Estimates from a network trained on simulations for materials that may not exist (not first-principles results).

ML-r²SCAN+rVV10 run on tetragonal Rb₂CaH₄(001)/cubic Lu₂O₃(100) stack (remark: this method failed a lab check) finished: work of separation = 1.20 J/m²
ML-r²SCAN+rVV10 run on cubic GeTe(100)/hexagonal AlTi₄N₃(0001) stack (remark: this method failed a lab check) finished: work of separation = 3.12 J/m²
ML-r²SCAN+rVV10 run on tetragonal CuAl₂(101)/cubic Cu(100) stack (remark: this method failed a lab check) finished: work of separation = 3.15 J/m²
ML-r²SCAN+rVV10 run on P42/mnm RuO2(110) on Pm-3m PtC(110) (remark: this method failed a lab check) finished: work of separation = 2.06 J/m²
ML-r²SCAN+rVV10 run on tetragonal TaAs(001)/orthorhombic As₂O₅(100) stack (remark: this method failed a lab check) finished: work of separation = 5.40 J/m²
ML-r²SCAN+rVV10 run on orthorhombic Pd₂B(010)/monoclinic HfS₃(001) stack (remark: this method failed a lab check) finished: work of separation = 0.90 J/m²
ML-r²SCAN+rVV10 run on P-3m1 HfS2(0001) on Cmcm VB(010), fit 3 (remark: this method failed a lab check) finished: work of separation = 2.15 J/m²
ML-r²SCAN+rVV10 run on P63mc CdSe(10-10) on Fm-3m HfN(100) (remark: this method failed a lab check) finished: work of separation = 1.21 J/m²